Estimated by a model fitted to DFT

crystal; method; work of separation W_sep [J/m^2]
RbPrSe2(0001)/CaCd2P2(0001) junction; surrogate r²SCAN+rVV10; 0.4
P42/mnm TaO2(110) on Fm-3m Pd(100); surrogate r²SCAN+rVV10; 2.09